Estimates, from a fitted model

For each compound: ML-estimated coefficient of thermal conductivity [W m⁻¹ K⁻¹]; ML-estimated temperature of fusion [kelvin]; ML-estimated linear thermal expansivity [ppm/K]
Cs₂Ag₁₁PS₉ 0.24 1018 23.7
K₅LiGa₂Se₆ 0.8 1020 26.4
Tl₃SbSe₃ 0.32 624 22.4
Fe₁.₉₉Mg₀.₀₁SiO₄ 3.0 1611 8.5
Ca₀.₄₃Ba₀.₅₇F₂ (Fm3̄m) 3.3 1508 19.9
PdBiSCl₂ 0.9 793 16.7
ScCu₃S₃.₆₉Br₀.₃₁ 1.7 1272 11.8
K₂Se₂O₃ 1.2 744 33.9
Sn₃SrN₂H₂ 6.5 809 16.4
Ca₅Al₂P₆ 2.4 1663 12.5
KAsTe₁.₉Se₀.₁ 0.61 732 30.4
Eu8As4H2O 1.6 1562 16.5
ZnGePAs 10 1141 7.1
CrIn₂Sb₂ 1.7 899 14.1
Ag₀.₆₇Se₁.₉₆S₀.₀₄ 0.37 632 19.2
SrFe4P12 9 1522 9.1